crystal, symmetry, method, visible light transmittance of a 10 nm film [%]
RhCuAl3Li, I4_1/amd, ML-r2SCAN, 30.9